Surrogate-model predictions for known or invented materials (not first-principles results):

When Nb3AsTe3 (P63/m) is calculated with ML-r²SCAN, the Poisson ratio is 0.229.